Task: estimate the ML-r²SCAN with HSE06 band edges result for NiB on InGaAs₂(001) (remark: this method failed a lab check).
Answer: electron barrier -0.03 eV

Q: What does ML-r2SCAN give for amorphous La₀.₆₇Si₀.₂₂Mg₀.₁₁O₀.₇₃N₀.₅₅ (remark: a learned potential made the glass)?
A: The static dielectric constant is 24.1.

Task: estimate the ML-r2SCAN result for Li₆Ga₅N₇ (R3m).
Answer: hole mass 1.27 m_e

Task: estimate the ML-r²SCAN+rVV10 result for ZrH₂(101) with an Al(100) overlayer (remark: this method failed a lab check).
Answer: work of separation 2.05 J/m²

Task: estimate the ML-r2SCAN result for Sc5LaTi2N8 (P2/m).
Answer: shear modulus 148 GPa

Q: What does ML-r2SCAN give for the (101) surface of HfPd₅Si (P4/mmm)?
A: The work function is 4.39 eV.

Task: estimate the ML-r2SCAN result for Cs₃SiF₇ (P4/mbm) (remark: without LO-TO splitting).
Answer: highest zone-center phonon 739 cm⁻¹

Task: estimate the ML-r2SCAN result for the (0001) surface of FeGaRuO6 (P-31c).
Answer: work function 6.78 eV

Task: estimate the ML-RPBE result for the (110) surface of Sr₂MnO₃S (Fm-3m).
Answer: adsorption energy of H by RPBE -1.11 eV

Q: What does ML-r2SCAN give for amorphous As93Y7 oxide (remark: a learned potential made the glass)?
A: The predicted gap with tail states is 3.26 eV.

Q: What does ML-r²SCAN+U and HSE06 give for Pr₃YFe₄S₆O₆ (P-1)?
A: The static dielectric constant is 19.3.

Task: estimate the ML-r²SCAN+rVV10 result for the (31-42) surface of PdPt (R-3).
Answer: surface energy 2.18 J/m²

Task: estimate the ML-r2SCAN result for the (210) surface of KSrF₃ (Pm-3m).
Answer: surface energy 0.42 J/m²

Q: What does ML-r²SCAN+rVV10 give for Rb2La2PuPo6 (P63/mmc)?
A: The formation energy is -1.31 eV per atom.

Task: estimate the ML-r²SCAN+rVV10 result for the (31-1) surface of LiTl₃Np₂S₆ (C2/m).
Answer: surface energy 0.48 J/m²

Task: estimate the ML-r2SCAN result for Tb₁₆Mn₇Ir₂₁RuAu₃ (R-3).
Answer: formation energy -0.78 eV per atom

Task: estimate the ML-r2SCAN result for NaSbTeO6 (P1).
Answer: bulk modulus 76 GPa

Q: What does ML-r2SCAN give for F6Sr3Au2 (C2/m)?
A: The predicted band gap is 0.89 eV.

Task: estimate the ML-r²SCAN and r²SCAN+rVV10 result for DyAgTe2 (P-421m).
Answer: electronic permittivity 9.9

Q: What does ML-HSE06 give for ordered CaTa₀.₅Nb₁.₅Se₄.₅S₁.₅ (Pnma)?
A: The predicted band gap is 1.17 eV.

Task: estimate the ML-r²SCAN+rVV10 with HSE06 band edges result for the PbTe(100)/Bi₂Sn₂O₇(110) heterojunction.
Answer: valence offset (film less substrate) 2.48 eV

Task: estimate the ML-r²SCAN+U result for TlNi₂SbO₆ (R3).
Answer: bulk modulus 170 GPa

Task: estimate the ML-r²SCAN+D3 result for amorphous Ge35Si14Sb12S25Te14 (remark: a learned potential made the glass).
Answer: predicted gap without tail states 1.27 eV

Task: estimate the ML-r²SCAN+rVV10 with HSE06 band edges result for Ba₂Nb₅O₉(001) deposited on cubic GeTe(100) (remark: this method failed a lab check).
Answer: electron barrier -0.09 eV